Estimates, from a fitted model

Columns: ML-estimated Debye temperature θ_D [K]; ML-estimated shear modulus μ [GPa]; ML-estimated volume per atom [Å^3]; ML-estimated hardness [HV]; ML-estimated room-temperature thermal conductivity [W m⁻¹ K⁻¹]
Cu1 Pd2 Si1 | 300 51 13.3 500 34
In1 Ni1 S1 | 300 41.8 17.0 407 12
Ge3 Mo3 Pt2 | 300 70 15.3 631 6.0
In1 Li1 Si1 Sn2 | 200 16.4 24 198 17
Ge2 Mg3 Te6 | 180 15.7 29 180 1.4
Li5 Sb1 Sc6 | 340 23.5 22 168 12
trigonal Mg1 O9 Sr3 Ta2 (P-3m1) | 450 89 12.8 1197 3.0
LuTa6Sn6 | 310 78 21 558 7.5
YbRh3Si2 | 390 91 15.3 1098 23
SrRhFeSb2 | 210 28.7 22 366 6.3
SiAg2HgTe0.8Se3.2 | 150 12.8 26 146 0.25
BeGeAs2 | 410 55 19.6 886 37
Li1 Na2 O6 Rb3 Te1 | 310 22.8 16.1 244 0.9
Ag2 Tb1 Zn2 | 220 26.2 19.2 246 33
As2 Ba1 P1 Pd2 Ru2 | 260 46.6 18.3 561 10
Zr0.97Se1.25S0.75 | 230 24.6 24 204 6.0
Rh0.864Pt0.216Ge | 310 69 15.1 543 9
Ti4Ir2S | 350 89 15.2 995 3.8
As2 Ga2 Yb1 | 270 40.0 22 481 3.7
I4 Ni3 P16 | 300 30.0 21 561 5.5
Ba2 Ca2 O1 Sb2 | 230 26.8 30 282 1.0
EuCu3 | 230 27.4 18.2 239 33
hexagonal MnSb0.06Bi0.94 (P6_3/mmc) | 160 21.0 24 129 7.3
Cr2 Y1 | 300 32.2 17.8 441 5.6